Estimated by a model fitted to DFT

tetragonal TaAs (001)/cubic ErAuSn (110)
functional: surrogate r2SCAN+rVV10
remark: this method failed a lab check: work of separation
work per unit area to separate the interface into two free surfaces: 3.1 J/m²

tetragonal BiOCl (001)/rhombohedral BaTiO3 (11-20)
functional: surrogate r2SCAN+rVV10
work per unit area to separate the interface into two free surfaces: 0.44 J/m²

fcc Co (111)/hexagonal Ru (10-10)
functional: surrogate r2SCAN+rVV10
work per unit area to separate the interface into two free surfaces: 4.58 J/m²

tetragonal MnIr (101)/α-Pt2Si (101)
functional: surrogate r2SCAN+rVV10
work per unit area to separate the interface into two free surfaces: 3.26 J/m²

tetragonal HfH2 (112)/cubic BaZrO3 (100)
functional: surrogate r2SCAN+rVV10
remark: this method failed a lab check: work of separation
work per unit area to separate the interface into two free surfaces: 1.72 J/m²

fcc Pd (100)/cubic YB12 (110)
functional: surrogate r2SCAN+rVV10
work per unit area to separate the interface into two free surfaces: 4.09 J/m²

B2 ErMg (111)/orthorhombic PtSi (100)
functional: surrogate r2SCAN+rVV10
work per unit area to separate the interface into two free surfaces: 3.56 J/m²

I4/mcm CuAl2(101) on Pm-3m VIr3(100)
functional: surrogate r2SCAN+rVV10
work per unit area to separate the interface into two free surfaces: 4.78 J/m²

cubic ScPt (110)/half-Heusler LiZnN (110)
functional: surrogate r2SCAN+rVV10
remark: this method failed a lab check: work of separation
work per unit area to separate the interface into two free surfaces: 3.35 J/m²

rhombohedral Ni3S2 (10-11)/zinc-blende AlSb (100)
functional: surrogate r2SCAN+rVV10
remark: this method failed a lab check: work of separation
work per unit area to separate the interface into two free surfaces: 1.04 J/m²

pyrochlore Ca2Ta2O7 (100)/tetragonal WO3 (001)
functional: surrogate r2SCAN+rVV10
work per unit area to separate the interface into two free surfaces: 0.97 J/m²

cubic ScSe (100)/rock-salt ThSe (100)
functional: surrogate r2SCAN+rVV10
work per unit area to separate the interface into two free surfaces: 0.58 J/m²

pyrite-type PdSb2 (111)/rhombohedral TlSbTe2 (0001)
functional: surrogate r2SCAN+rVV10
remark: this method failed a lab check: work of separation
work per unit area to separate the interface into two free surfaces: 1.01 J/m²

HfC (001) (rock salt type)–RuAl (110) interface
functional: surrogate r2SCAN+rVV10
remark: this method has passed no lab check, and failed one on pairs that react
reversible work per unit area to separate the interface into two free surfaces: 3.14 J/m²

RhSi (110) (FeSi type)–CoAl (110) interface
functional: surrogate r2SCAN+rVV10
remark: this method has passed no lab check, and failed one on pairs that react
reversible work per unit area to separate the interface into two free surfaces: 3.34 J/m²

hexagonal YB2 (10-11)/tetragonal Pt3Ge (101)
functional: surrogate r2SCAN+rVV10
work per unit area to separate the interface into two free surfaces: 3.38 J/m²

W5Si3 (101) (W5Si3 type)–Pd (111) interface
functional: surrogate r2SCAN+rVV10
remark: this method has passed no lab check, and failed one on pairs that react
reversible work per unit area to separate the interface into two free surfaces: 4.65 J/m²

bcc W (100)/trigonal CaMg2N2 (0001)
functional: surrogate r2SCAN+rVV10
remark: this method failed a lab check: work of separation
work per unit area to separate the interface into two free surfaces: 2.28 J/m²

Pbcn CaNb2O6(010) on P2/c YTaO4(001)
functional: surrogate r2SCAN+rVV10
work per unit area to separate the interface into two free surfaces: 2.29 J/m²

cubic NiAl (110)/bcc Na (100)
functional: surrogate r2SCAN+rVV10
work per unit area to separate the interface into two free surfaces: 1.24 J/m²

trigonal La2O2S (0001)/hexagonal WSe2 (0001)
functional: surrogate r2SCAN+rVV10
work per unit area to separate the interface into two free surfaces: 0.33 J/m²

D03 LaMg3 (100)/rhombohedral Bi (0001)
functional: surrogate r2SCAN+rVV10
work per unit area to separate the interface into two free surfaces: 1.35 J/m²

tetragonal TaMoN (001)/hcp Tl (0001)
functional: surrogate r2SCAN+rVV10
work per unit area to separate the interface into two free surfaces: 1.14 J/m²

cubic LiCl (100)/tetragonal CuAlS2 (101)
functional: surrogate r2SCAN+rVV10
work per unit area to separate the interface into two free surfaces: 0.23 J/m²